Machine-learning estimates, not calculations

1. rock-salt ThP(100) on bcc Li(100): ML-estimated r2SCAN+rVV10 work of separation 1.06 J/m²
2. Fdd2 Y3Ge5(011) on I4/mcm Cr5B3(101): ML-estimated r2SCAN+rVV10 work of separation 3.53 J/m²
3. rhombohedral CdCl₂(0001) on trigonal Sm₂O₂S(0001): ML-estimated r2SCAN+rVV10 work of separation 0.5 J/m²
4. orthorhombic Ru₅Si₃(010) on hexagonal TaB₂(0001): ML-estimated r2SCAN+rVV10 work of separation 5.25 J/m²
5. 1T-PtTe₂(0001) on orthorhombic BaH₂(001): ML-estimated r2SCAN+rVV10 (remark: this method failed a lab check: work of separation) work of separation 0.51 J/m²
6. hexagonal Li₃As(0001) on fluorite CaF₂(111): ML-estimated r2SCAN+rVV10 work of separation 0.56 J/m²
7. bcc W(100) on tetragonal Co₂B(101): ML-estimated r2SCAN+rVV10 work of separation 5.6 J/m²
8. L12 VRh₃(110) on rock-salt MgO(100): ML-estimated r2SCAN+rVV10 (remark: this method failed a lab check: work of separation) work of separation 1.23 J/m²